ML estimates for known or invented materials

Calculations on K2HgSiTe4 [P21] with ML-r2SCAN+rVV10 yield a hole effective mass of 0.88 m_0. With ML-HSE06 + spin-orbit coupling, we obtain for the interface of AlₓGa₁₋ₓAs (x = 0.75) with In₀.₆₂₅Al₀.₂₅Ga₀.₁₂₅As₀.₃₁₂₅P₀.₆₈₇₅ (substrate: GaAs(001)) (remark: this method failed a lab check) an electron barrier from the first layer into the second layer of -0.17 eV. Calculations on Te vacancy in Ag2BaSnTe3S [Cm] (in the growth that favours it most) with ML-r2SCAN+rVV10 with HSE06 band edges (remark: further charges may be stable) yield a formation energy for EF in the middle of the band gap of 1.32 eV. With ML-r2SCAN+rVV10, we obtain for a-(ZnO)₀.₇₂(MgO)₀.₂₈ (remark: a learned potential made the glass) a material density of 4.78 g cm⁻³.